Task: estimate the ML-r²SCAN+rVV10 result for Rh(111) on TiSi-ended Ti5Si3(0001) (Mn5Si3 structure) (remark: this method failed a lab check).
Answer: work of separation (WoS) 5.13 J/m²